Estimated by a model fitted to DFT

We ran ML-predicted HSE06 on a S–N defect pair (S_O–N_O) in bixbyite In2O3 and found that its E_bind (positive means attraction) for N_O⁺ + S_O⁰ → (N_O-S_O)⁺ is 1.64 eV.

We ran ML-HSE06 on La on Hf's site next to a vacancy of Hf in monoclinic HfO2 (P21/c) and found that its E_bind (positive means attraction) for La_Hf⁻ + Vac_Hf⁰ → (La_Hf-Vac_Hf)⁻ is 0.97 eV.

When Y migration by the vacancy mechanism in CaF2 (Fm-3m) (fluorite-type, on Ca's site, paired with a vacancy of Ca, charge -1) is calculated with surrogate r2SCAN, the migration barrier is 2.73 eV.

When a vacancy–Nb defect pair (Vac_O–Nb_Si) in quartz (SiO2) (P3221) is calculated with ML-estimated HSE06, the E_bind (positive means attraction) for Nb_Si⁻ + Vac_O⁰ → (Nb_Si-Vac_O)⁻ is 1.14 eV.

When a Ti–Br defect pair (Ti_Al–Br_O) in sapphire (Al2O3) is calculated with ML-estimated HSE06, the E_bind (positive means attraction) for Fermi level at the valence band maximum is -0.55 eV.

When a Mn–P defect pair (Mn_i–P_Si) in 3C-SiC is calculated with ML-estimated HSE06 (remark: shallow levels aren't counted), the Ec − ε(3+/2+) is 1.85 eV.

We ran estimated HSE06 on Hf on Zn's site next to interstitial Co in ZnTe (F-43m) and found that its E_bind (positive means attraction) for Hf_Zn⁰ + Co_i⁰ → (Hf_Zn-Co_i)⁰ is 0.44 eV.

When a K–Se defect pair (K_i–Se_Si) in diamond cubic Si (Fd-3m) is calculated with estimated HSE06 (remark: shallow levels aren't counted), the ε(3+/2+) − Ev is 0.01 eV.

We ran ML-estimated HSE06 on a Cl–C defect pair (Cl_i–C_N) in wurtzite AlN (P63mc) and found that its E_bind (positive means attraction) for C_N⁺ + Cl_i⁺ → (C_N-Cl_i)²⁺ is 0.95 eV.

We ran surrogate HSE06 on a Se–Al defect pair (Se_As–Al_As) in B3 AlAs (remark: shallow levels aren't counted) and found that its ε(0/-) − Ev is 1.33 eV.

We ran surrogate HSE06 on a Na–Mn defect pair (Na_i–Mn_Ga) in wurtzite GaN (remark: shallow levels aren't counted) and found that its ε(+/0) − Ev is 1.14 eV.

We ran surrogate HSE06 on As migration by the interstitial mechanism in SnO (P4/nmm) (tetragonal, charge +1) and found that its migration barrier is 0.89 eV.

We ran surrogate r2SCAN on interstitial Pd diffusion in tetragonal ZrO2 (neutral charge state) and found that its migration barrier is 1.23 eV.

We ran surrogate HSE06 on In on B's site next to a vacancy of B in h-BN (P63/mmc) (remark: shallow levels aren't counted) and found that its ε(0/-) − Ev is 2.42 eV.

When Ca on Si's site next to Y on Si's site in beta-Si3N4 (P63/m) is calculated with ML-estimated HSE06 (remark: shallow levels aren't counted), the ε(2+/+) − Ev is 0.04 eV.

When a Te-vacancy complex (Vac_Ge–Te_Ge) in diamond-cubic Ge (Fd-3m) is calculated with ML-predicted HSE06, the E_bind (positive means attraction) for Te_Ge²⁺ + Vac_Ge²⁻ → (Te_Ge-Vac_Ge)⁰ is 2.06 eV.